monolayer PbI2 on Pb(111) / ML-r²SCAN+rVV10 with HSE06 band edges (remark: this method failed a lab check) / Ec − EF at the interface -0.30 eV
IrSn/ZnSe(001) metal-semiconductor junction / ML-r²SCAN / interfacial energy 0.95 J m⁻²
Ti3Zn3C (Fd-3m, cubic), (110) facet / ML-r²SCAN / WF 3.83 eV
amorphous C97Si3 oxide / ML-r²SCAN with HSE06's shift (remark: a learned potential made the glass; this method failed a lab check) / predicted optical band gap (Tauc) 6.70 eV
FeTi2S4 (C2/m), Fe and Ti on each other's sites, charge: 0 / ML-r²SCAN / swap energy ΔE_swap for two nearby atoms 0.79 eV
Fm-3m Al(100) on I4/mmm Bi2O2Te(103) / ML-r²SCAN+rVV10 (remark: this method failed a lab check) / interface separation energy 1.37 J m⁻²
Cu7Ag (Fm-3m, cubic) / ML-r²SCAN / heat of formation 0.07 eV/atom
NaNbS2 (P6_3/mmc, hexagonal) / ML-r²SCAN / high-frequency dielectric constant ε∞ (r2SCAN) 10.9